Machine-learning estimates, not calculations

Compound & Functional & Remark & Interfacial work of separation [J/m2] \\
\hline
film of Pnma MgB4(101) on P213 FeSi(100) & ML-predicted r2SCAN+rVV10 & - & 3.13 \\
film of P4/nmm InBi(001) on Fm-3m ZrN(100) & ML-predicted r2SCAN+rVV10 & - & 1.03 \\
film of Pm-3m VIr3(100) on Fm-3m Pt(111) & ML-predicted r2SCAN+rVV10 & - & 5.72 \\
film of P4/nmm LaCuOSe(100) on P42/ncm AuBr(001) & ML-predicted r2SCAN+rVV10 & - & 0.41 \\
film of I4/mmm OsAl2(001) on Pa-3 RuTe2(110) & ML-predicted r2SCAN+rVV10 & - & 2.01 \\
film of P-3m1 BaMg2As2(10-11) on Fm-3m NaI(100) & ML-predicted r2SCAN+rVV10 & - & 0.42 \\
film of Pm-3m NdZn(110) on P42/mnm MgF2(110) & ML-predicted r2SCAN+rVV10 & this method failed a lab check: work of separation & 0.83 \\
film of I-42m Cu2HgGeS4(001) on P-4m2 AlGaAs2(100) [zincblende (110)] & ML-predicted r2SCAN+rVV10 & - & 0.59 \\
film of Pm-3m YPd3(100) on R-3m RbLuSe2(0001) & ML-predicted r2SCAN+rVV10 & this method failed a lab check: work of separation & 0.48 \\
film of Pnma CaZrO3(001) on Fm-3m HgF2(110) & ML-predicted r2SCAN+rVV10 & - & 2.12 \\
film of R-3m MoB2(10-14) on P-43m Cu3TaS4(100) & ML-predicted r2SCAN+rVV10 & this method failed a lab check: work of separation & 1.34 \\
Imma BaAg2(112) on P63/mmc Ti3Al(10-10) & ML-predicted r2SCAN+rVV10 & - & 2.04 \\
P-6m2 ZrTe(11-20) on C2/m CuAl(10-1) & ML-predicted r2SCAN+rVV10 & - & 1.79 \\
film of P63/mmc Zr3Al3C5(0001) on Fm-3m Co(111) & ML-predicted r2SCAN+rVV10 & - & 3.44 \\
Pm-3m NdZn(100) on P63/mmc Ho(10-10) & ML-predicted r2SCAN+rVV10 & - & 2.51 \\
film of Pm-3m NdCd(100) on Pm-3m CuAu3(110) & ML-predicted r2SCAN+rVV10 & - & 3.35 \\
film of P4/mbm Nb3Si2(100) on Pm-3m TbMg(110) & ML-predicted r2SCAN+rVV10 & - & 2.62 \\
film of Pnma ZrPtGe(100) on I4/mmm Sr4P2O(001) & ML-predicted r2SCAN+rVV10 & this method failed a lab check: work of separation & 1.84 \\
P42/mnm TaO2(101) on Cm ScAl3N4(010) [wurtzite (11-20)] & ML-predicted r2SCAN+rVV10 & this method failed a lab check: work of separation & 3.01 \\
film of I4/mcm CuAl2(101) on P42/mnm SnO2(100) & ML-predicted r2SCAN+rVV10 & this method failed a lab check: work of separation & 2.66 \\
film of Pnma Pt2Ge3(001) on Pnma NiGe(001) & ML-predicted r2SCAN+rVV10 & - & 3.24 \\
film of Pm-3m LiTl(110) on Pm-3m Fe4N(110) & ML-predicted r2SCAN+rVV10 & - & 1.78 \\
film of Fm-3m Ca(111) on I41/a SrWO4(112) & ML-predicted r2SCAN+rVV10 & this method failed a lab check: work of separation & 1.23 \\
film of Fm-3m NdSb(100) on P-3m1 Ni2In3(01-11) & ML-predicted r2SCAN+rVV10 & - & 1.22 \\